Values estimated by a neural network

Ge2As2S7 [Pba2] / ML-r²SCAN+rVV10 / average electron effective mass: 0.99 mₑ
AuSbOS [P21] / ML-r²SCAN / average electron effective mass: 0.84 mₑ
Fe2MoPb3O8 [Pc, monoclinic] / ML-r²SCAN / average electron effective mass: 2.11 mₑ
C6H10CuN8S6 [P-1, triclinic] / ML-r²SCAN+rVV10 / average electron effective mass: 19.6 mₑ
Mg12Cd8Se15S5 [I-4m2] / ML-r²SCAN+rVV10 / average electron effective mass: 0.218 mₑ
Ba4Ge3O10 [Cmce, orthorhombic] / ML-r²SCAN / average electron effective mass: 0.45 mₑ
Ag3Cr3TiO8 [R-3m, rhombohedral] / ML-r²SCAN / average electron effective mass: 1.39 mₑ
BaPdSO6 [P312, trigonal] / ML-r²SCAN / average electron effective mass: 2.37 mₑ